Wherever a method is named below, the value is a machine-learned estimate of what it would give, not a calculation or measurement. Some random noise has been added.

For an overlayer of Rh (111) on MgO (110) with 4.0e14 atoms/cm² of nitrogen at the buried interface (remark: not checked against measurements), the impurity-modified work of separation at the ML-predicted r²SCAN level of theory is 1.0 J m⁻².
With ML-predicted r2SCAN+rVV10, the relaxed work of separation for the TiN (001)-on-C-ended W2C (110) interface carrying nitrogen at a dose of 5.0e14 cm^-2 (remark: this method has passed no lab check, and failed one on pairs that react) is 1.7 J m⁻².
The ML-predicted r²SCAN interfacial work of separation (both surfaces relaxed, impurity retained by the one that binds it more strongly) for Ru (0001) deposited over 10.4 atoms/nm² of aluminum on BaO-ended BaZrO3 (001) (remark: not checked against measurements) is 0.72 J m⁻².
Applied to La (111) on VB (101) with sulfur at 1.25 monolayer coverage where the two meet (remark: not checked against measurements), ML-predicted r²SCAN gives the work of separation as 1.2 J m⁻².
Using ML-predicted r2SCAN+rVV10, we find that the relaxed work of separation (cost per unit area of detaching the film, with the impurity on the more favourable face) for TiC (001) coated with Mg (0001), with chlorine at a coverage of 0.50 ML at the boundary (remark: this method has passed no lab check, and failed one on pairs that react) is 1.0 J m⁻².
